Surrogate-model predictions

| formula | method | remark | separation work [J/m2] |
|---|---|---|---|
| Ibam Ba2ZnAs2(010) on Fm-3m Rb2O(110) | surrogate r²SCAN+rVV10 | - | 0.66 |
| Mo₂GaC(0001) with a V₃B₄(112) overlayer | surrogate r²SCAN+rVV10 | - | 5.58 |
| Ag(111) with a ThTe(110) overlayer | surrogate r²SCAN+rVV10 | - | 1.63 |
| MoN(112̄0) with a BaAg₅(112̄1) overlayer | surrogate r²SCAN+rVV10 | - | 2.13 |
| Ba₂MgWO₆(110) with a Ca₃WO₆(101̄) overlayer | surrogate r²SCAN+rVV10 | - | 2.69 |
| Sc₅Si₃(0001) with an Ag(111) overlayer | surrogate r²SCAN+rVV10 | - | 2.22 |
| TaSb₂(001) with a Cu₂SnTe₃(010) overlayer | surrogate r²SCAN+rVV10 | - | 1.57 |
| BeO(101̄0) with a BiOF(001) overlayer | surrogate r²SCAN+rVV10 | - | 0.86 |
| CoAl(100) with a PdCoO₂(0001) overlayer | surrogate r²SCAN+rVV10 | - | 5.14 |
| BaNiF₆(112̄0) with a PdCoO₂(011̄2) overlayer | surrogate r²SCAN+rVV10 | this method failed a lab check: work of separation | 1.36 |
| AgGaTe₂(101) with a MoB₂(101̄1) overlayer | surrogate r²SCAN+rVV10 | this method failed a lab check: work of separation | 2.08 |
| HfMo₂(100) with a ScS(100) overlayer | surrogate r²SCAN+rVV10 | - | 2.72 |
| BeO₂H₂(001) with an InSb(100) overlayer | surrogate r²SCAN+rVV10 | - | 0.41 |
| Pm-3m LaZn(100) on Immm V3B4(001) | surrogate r²SCAN+rVV10 | - | 3.49 |
| Pnnm FeSe2(010) on Pm-3m CsBr(110) | surrogate r²SCAN+rVV10 | - | 0.29 |
| TaSi₂(0001) with a TaO₂(100) overlayer | surrogate r²SCAN+rVV10 | - | 2.06 |
| Tm₂O₃(110) with a cubic ZrO₂(110) overlayer | surrogate r²SCAN+rVV10 | - | 2.92 |
| Cmc21 BaZnF4(110) on R-3m RbSmO2(10-14) | surrogate r²SCAN+rVV10 | - | 0.93 |
| Fd-3m LaRh2(110) on P-3m1 Ti2O(0001) | surrogate r²SCAN+rVV10 | - | 4.55 |
| CoPt(100) with a Sb(0001) overlayer | surrogate r²SCAN+rVV10 | - | 2.22 |
| Nb₂Se(100) with a Pd(111) overlayer | surrogate r²SCAN+rVV10 | - | 3.16 |
| F-43m TaRuSb(110) on Pnma YCrO3(001) | surrogate r²SCAN+rVV10 | - | 2.36 |
| GaSb(111)A with a Cr(100) overlayer | surrogate r²SCAN+rVV10 | this method failed a lab check: work of separation | 2.03 |
| KZnF₃(100) with a GaP(110) overlayer | surrogate r²SCAN+rVV10 | - | 0.97 |